# ML estimates for possibly hypothetical materials (not simulated directly)

ML-r²SCAN+rVV10 gives Pd3Te2 (010) [Cmcm] on top of Ba4As2O (001) [I4/mmm] (remark: this method failed a lab check) an interfacial work of separation of 1.26 J/m^2. ML-GW (G₀W₀@HSE06) predicts that Li2HgSnTe4 (I-4) has a predicted Eg of 2.09 eV. ML-r²SCAN+rVV10 gives Li (110) [Im-3m] on top of Nb3Al2C (110) [P4132] (remark: this method failed a lab check) an interfacial work of separation of 2.08 J/m^2. ML-r²SCAN+rVV10 predicts that a-Al0.8Ta0.2O1.7 (remark: a learned potential made the glass) has a mass density of 4.62 g/cm3. ML-r²SCAN+rVV10 with HSE06 band edges predicts that monolayer α-In2Se3 (octahedral In down) on AuAl2(111) (remark: this method failed a lab check) has a Schottky barrier Φn of -0.44 eV. ML-r2SCAN meta-GGA gives a pair of P_Sn and Sn_P antisite defects in SnP7 (P21/c) (charge: 0) an E_f (close antisite pair) of 1.43 eV. ML-r2SCAN meta-GGA predicts that HfZr2O (C2/c) has an E_f of -1.48 eV atom⁻¹. ML-r²SCAN+rVV10 gives ML ZrSe2 on an As (0001) electrode a work per unit area to rigidly separate the interface of 0.30 J/m^2. ML-r2SCAN meta-GGA gives Ca3La3LuCd2O11 (C2/m) an electronic contribution to the dielectric constant from r2SCAN of 4.17. ML-HSE06 hybrid DFT predicts that a-Ge12In13S66Si9 (remark: a learned potential made the glass) has a predicted band gap (tail states excluded) of 2.98 eV. ML-r2SCAN meta-GGA predicts that CuS2O6F2 (P21/c) has a mh of 8.7 m_e. ML-r²SCAN with HSE06 band edges predicts that interstitial Ga in Ga7InO12 (C2/m) (in the growth that favours it most) (remark: further charges may be stable) has a formation energy for EF in the middle of the band gap of 0.05 eV. ML-HSE06 hybrid DFT gives IrSn12Ge3O31S (Fmm2) a predicted Eg of 1.27 eV. ML-r²SCAN+rVV10 with HSE06 band edges gives P4/mmm CuAu(001) on I-42m Cu2CdSiTe4(001) (remark: this method failed a lab check) a Schottky barrier Φn of 0.48 eV. ML-r²SCAN+rVV10 gives monolayer PdSe2 on Pd(110) a work per unit area to rigidly separate the interface of 1.90 J/m^2. ML-r²SCAN+rVV10 predicts that CuSe2 (010) [Pnnm] on top of ZrSiSe (001) [P4/nmm] (remark: this method failed a lab check) has an interfacial work of separation of 0.36 J/m^2. ML-r2SCAN meta-GGA gives TiIrSb (F-43m) an electronic contribution to the dielectric constant from r2SCAN of 16.3. ML-r²SCAN with HSE06 band edges predicts that ScNi5 on AlN(0001) (remark: this method failed a lab check) has a Schottky barrier Φn of 3.15 eV. ML-r2SCAN meta-GGA gives a neutral vacant Pd site in Pd4Ga3Si (R3) (under palladium-rich conditions) an energy of formation of 1.55 eV. ML-HSE06 hybrid DFT gives NaUO2(BO3) (Pbcm) a predicted Eg of 4.16 eV. ML-r²SCAN+rVV10 with HSE06 band edges predicts that ML WSe2 on a TaN (110) electrode (remark: this method failed a lab check) has a Schottky barrier Φn of 0.54 eV. ML-r²SCAN and HSE06 predicts that RbPd2F5 (Imma) has a static dielectric constant ε0 of 6.06. an ML model of a learned potential predicts that amorphous S51La49 oxynitride with 21% N has a mass density of 4.87 g/cm3. ML-r2SCAN meta-GGA predicts that amorphous Bi55B33Al7Ba5 oxide (remark: a learned potential made the glass) has a static relative permittivity εr of 18.0.